Crystal	Space group	Theory	Ideal solar cell efficiency for a 0.5 μm thick absorber with direct absorption only [%]
KB7H3C3SO	I4/m	ML-r2SCAN+rVV10 shifted to the HSE06 gap	1.3
Na<sub>2</sub>ZnSnSe<sub>4</sub> (sodium zinc tin selenide)	No. 121	ML-r2SCAN+rVV10 shifted to the HSE06 gap	13.3
K<sub>3</sub>Cd<sub>2</sub>NiF<sub>9</sub> (potassium cadmium nickel fluoride)	No. 15	ML-r2SCAN+U shifted to the HSE06 gap	0.1
Mn7H8N2	I-4	ML-r2SCAN+rVV10 shifted to the HSE06 gap	15.0